At the ML-DFT (r2SCAN) level, the (0001) Cd<sub>3</sub>Sb<sub>2</sub>S surface (No. 187) shows a work function of 4.58 eV.
At the ML model of a dielectric-dependent hybrid + spin-orbit coupling level, the β-In<sub>0.25</sub>Ga<sub>1.75</sub>O<sub>3</sub>/β-Al<sub>0.75</sub>In<sub>0.5</sub>Ga<sub>0.75</sub>O<sub>3</sub> interface on β-Al<sub>0.75</sub>Ga<sub>1.25</sub>O<sub>3</sub>(010) (remark: this method failed a lab check) shows a valence band offset (β-In<sub>0.25</sub>Ga<sub>1.75</sub>O<sub>3</sub> relative to β-Al<sub>0.75</sub>In<sub>0.5</sub>Ga<sub>0.75</sub>O<sub>3</sub>) of -0.09 eV.